Machine-learning estimates for materials that may not exist:

Q: What does ML-r²SCAN give for GdIn<sub>3</sub>Pd<sub>3</sub>Pr<sub>2</sub> (space group No. 189)?
A: The ω<sub>p</sub> is 3.20 eV.

Q: What does ML-r2SCAN+rVV10 give for a (010)-oriented MgS<sub>4</sub>SnSr surface (space group No. 26)?
A: The ionisation energy is 6.31 eV.

Q: What does ML-PBEsol + spin-orbit coupling give for As<sub>3</sub>Bi<sub>4</sub> (space group No. 166)?
A: The intrinsic resistivity at 300 K is 40.5 μΩ cm.

Task: estimate the ML-r2SCAN+rVV10 result for Mg<sub>2</sub>Re<sub>2</sub>Te<sub>5</sub> (space group No. 148) (300 K).
Answer: lattice thermal conductivity κ<sub>pure</sub> of isotopically pure material 1.84 W/m-K

Task: estimate the ML-r²SCAN result for ScH2 on AlGaN2(000-1).
Answer: energy per unit interface area -0.40 J m-2

Q: What does ML-HSE06 + spin-orbit coupling give for the interface of In<sub>0.375</sub>Al<sub>0.625</sub>P<sub>0.9375</sub>Sb<sub>0.0625</sub> with GaAs, strained to Al<sub>0.25</sub>Ga<sub>0.75</sub>As (110) (remark: this method failed a lab check)?
A: The conduction band discontinuity ΔE<sub>c</sub> (positive if higher in GaAs) is -0.06 eV.

Q: What does ML-r²SCAN give for paired Ag-on-Sn and Sn-on-Ag antisites in AgSnY (space group No. 186) (charge: 0)?
A: The E<sub>f</sub> (close antisite pair) is 1.92 eV.

Task: estimate the ML-r2SCAN with HSE06 band edges result for antimony-site chromium (Cr<sub>Sb</sub>) in lanthanum orthoantimonate (space group No. 14) (remark: further charges may be stable).
Answer: (-/0) level relative to the valence band maximum 2.49 eV

Q: What does ML-r²SCAN give for melt-quenched amorphous AlMgBO<sub>x</sub>N<sub>y</sub> (Al:Mg:B = 56:35:9, O:N = 87:13) (remark: a learned potential made the glass)?
A: The static dielectric constant is 8.7.

Q: What does ML-r2SCAN on a learned potential's paths give for O migration by the interstitial mechanism in La3PbO (space group Pm-3m) (path: the easiest)?
A: The activation energy for migration is 0.82 eV.

Q: What does ML-r²SCAN give for SrZr5AlZn4Si5 (space group I4/m)?
A: The ω<sub>p</sub> is 2.60 eV.

Q: What does ML-r2SCAN+rVV10 with HSE06 band edges give for Fm-3m TaN(100) on P4/nmm ThOTe(001) (remark: this method failed a lab check)?
A: The n-type Schottky barrier height is -0.34 eV.

Q: What does ML-HSE give for Ru3SeS6O2 (space group Cmce)?
A: The estimated band-gap energy is 1.21 eV.

Task: estimate the ML-r²SCAN result for Ag<sub>3</sub>LiMg<sub>3</sub>SrY<sub>2</sub> (space group No. 84).
Answer: ΔE<sub>f</sub> -0.19 eV/atom

Task: estimate the ML-r²SCAN result for the AuCu<sub>3</sub>/In<sub>2</sub>AsP(110) metal-semiconductor junction.
Answer: energy per unit interface area 0.80 J m-2

Q: What does ML-GW (G₀W₀@r2SCAN) give for GaO<sub>6</sub>Pb<sub>2</sub>Ta (space group No. 225)?
A: The estimated band-gap energy is 4.24 eV.

Q: What does ML-r²SCAN give for Y3ZnC (space group Pm-3m)?
A: The ΔE<sub>f</sub> is -0.34 eV/atom.

Task: estimate the ML-r²SCAN result for amorphous SiO<sub>2</sub>/HfO<sub>2</sub> with a mixed-oxide dipole layer (50% Nd, 50% Ge) (remark: a learned potential made the glass; this method failed a lab check; the HfO2 is largely crystalline).
Answer: gate threshold voltage shift -0.319 V

Task: estimate the ML-r2SCAN, with HSE06's ε∞ result for Ge<sub>4</sub>O<sub>20</sub>RbTlV<sub>2</sub>Yb<sub>4</sub> (space group No. 7).
Answer: static k value 12.4

Task: estimate the ML-r2SCAN+rVV10 result for melt-quenched amorphous In<sub>0.37</sub>Te<sub>0.63</sub> (remark: a learned potential made the glass).
Answer: ΔE<sub>form</sub> -0.28 eV/atom

Task: estimate the ML-r2SCAN+rVV10 with HSE06 band edges result for Ag(111) on Ca-ended CaTiO3(010) (orthorhombic perovskite structure).
Answer: n-type Schottky barrier height 1.53 eV

Task: estimate the ML-r²SCAN result for Ta2ReCo9 (space group R-3m).
Answer: B<sub>0</sub> 228 GPa

Task: estimate the ML-r2SCAN+U result for CoCuGdO<sub>5</sub> (space group No. 14).
Answer: electron effective mass m* 3.1 m_0

Q: What does ML-r²SCAN give for melt-quenched amorphous Al<sub>0.23</sub>As<sub>0.47</sub>Te<sub>0.3</sub> (remark: a learned potential made the glass)?
A: The static dielectric constant is 15.9.